Predictions of a model fitted to DFT for real and hypothetical materials

| Crystal | Symmetry | System | Functional | Remark | Result |
|---|---|---|---|---|---|
| VNb2O7F | Cmmm, No. 65 | - | ML-r2SCAN meta-GGA | - | effective mass of holes 2.0 m_0 |
| monolayer WSSe (S side down) on NiTe2 | - | - | ML-r2SCAN+rVV10 with HSE06 band edges | this method failed a lab check | Schottky barrier to the conduction band 0.6 eV |
| film of orthorhombic Rh2O3(100) on hexagonal MoS2(0001) | - | - | ML-r2SCAN+rVV10 with HSE06 band edges | - | valence band offset E_v(Rh2O3) − E_v(MoS2) -0.2 eV |
| Pd6AgGe | P4/mmm, No. 123 | neutral Ge vacancy (V_Ge), Ge-rich regime | ML-r2SCAN meta-GGA | - | ΔE_f 2.4 eV |
| Pb5Ga6O14 | Cmc21, No. 36 | Os substitutional on Ga (Os_Ga), under the most favorable growth conditions for the defect | ML-r2SCAN with HSE06 band edges | further charges may be stable | formation energy with the Fermi level at midgap 1.6 eV |
| In0.1875Al0.125Ga0.6875As0.75P0.25/GaAs heterostructure grown on GaAs(110) | - | - | ML-HSE06 with spin–orbit coupling | this method failed a lab check | valence band offset E_v(In0.1875Al0.125Ga0.6875As0.75P0.25) − E_v(GaAs) -0.1 eV |
| Y6C3OS2 | C2/m | - | ML-HSE06 hybrid DFT | - | electronic contribution to the dielectric constant 10 |
| Sc2Fe2Br | P63/mmc | (10-10) surface | ML-r2SCAN meta-GGA | - | surface energy σ 0.9 J/m² |